Output of a DFT surrogate for materials that may not exist (not simulated directly)

Li₇InSb₂Se₃ [C2]
functional: ML-r2SCAN
isotope-pure κ_ph at T = 300 K, averaged over directions (BTE, r2SCAN): 1.37 W/(m K)

La2MgRh3Sb4 [P-4m2], (100) surface
functional: ML-r2SCAN
WF: 3.94 eV

amorphous Ga₂O₃-TiO₂ (molar ratio 58.7:41.3)
functional: an ML model of a learned potential
density: 4.34 g cm⁻³

Tm₆Cu₂Mo₂WO₂₀ [I4₁md]
functional: ML-HSE06
ε_inf: 4.19

amorphous Si₀.₄₄Mg₀.₄₁Ti₀.₁₅O₀.₈₆N₀.₄₉
functional: ML-r2SCAN
remark: a learned potential made the glass
energy of formation: -2.26 eV per atom

Ba₂NiWO₆ [Fm-3m]
functional: ML-r²SCAN+U
α_V/3 at 300 K: 10.1 10⁻⁶/K

orthorhombic FeSe₂(101) on a cubic Ge(111) substrate
functional: ML-r²SCAN+rVV10 with HSE06 band edges
valence band offset ΔE_v (positive if lower in Ge): -0.78 eV

Ta3VCr5Os [Cm]
functional: ML-r2SCAN
E_f: -0.01 eV per atom

Ca5Zr8Sn2C3N7 [P422]
functional: ML-r2SCAN
electrical resistivity at 300 K: 33.5 uOhm cm

AsS [Pbcn], Br_S defect, growth conditions most conducive to defect formation
functional: ML-r²SCAN+rVV10 with HSE06 band edges
remark: further charges may be stable
formation energy with the Fermi level at midgap: 1.11 eV

film of largely disordered Tc₃Sr on a-ZrO₂
functional: ML-r2SCAN
remark: a learned potential made the glass; this method failed a lab check
effective gate work function φ_m,eff: 3.54 eV

Zn₄In₂Si₃Pd [R-3m]
functional: ML-r2SCAN
E_f: -0.01 eV per atom